Estimated by a model fitted to DFT

surrogate r2SCAN+rVV10 predicts that I4/mmm TiAl3(101) on Pmn21 TaIrTe4(001) has a work of separation of 1.14 J/m².